Estimates, from a fitted model

We note that the Pt-Mn-Re compound Pt54Mn23Re23 has an ML-estimated stiffness coefficient C44 of 195 GPa.
We note that Ba4Ge3Br2O9 has an ML-estimated bandgap of 3.96 electron-volts.
We note that SrNa0.4Li1.6Nb2O7 has an ML-estimated high-frequency dielectric constant of 3.97.
We note that CsSrZnF5 (cesium strontium zinc fluoride) has an ML-estimated shear modulus G of 19.5 GPa.
We note that YCuGe (yttrium copper germanide) has an ML-estimated thermal conductivity of 3.6 W/(m K).
We note that HfCu3MoO8 (hafnium copper molybdenum oxide) has an ML-estimated thermal conductivity of 4.8 W/(m K).
We note that Cs2Zn5P4 (cesium zinc phosphide) has an ML-estimated direct energy gap of 1.12 electronvolts.
We note that the Cr-Ru compound Cr3Ru has an ML-estimated shear modulus G of 82 GPa.
We note that the Ti-Ir-Co-Pd compound Ti3Ir3Co3Pd (No. 225) has an ML-estimated linear thermal expansion coefficient of 6.3 10⁻⁶ K⁻¹.
We note that HAg has an ML-estimated transverse sound velocity of 1.62 km/s.
We note that Ti7O16 (titanium oxide) has an ML-estimated formation enthalpy of -3.21 eV per atom.
We note that MgGeSeS has an ML-estimated high-frequency dielectric constant of 8.4.